CeCoH2Si (P6_3/mmc, no. 194)
functional: ML-r2SCAN
phonon-limited resistivity at 300 K: 40 μΩ cm

hafnium ruthenium telluride (Hf6RuTe2) (P-62m, no. 189)
functional: ML-r2SCAN
phonon-limited resistivity at 300 K: 62 μΩ cm